Values estimated by a neural network for possibly hypothetical materials (not simulated directly).

ML-r2SCAN+rVV10 run on bilayer ThNBr (remark: this method failed a lab check) finished: work of separation = 0.368 J/m²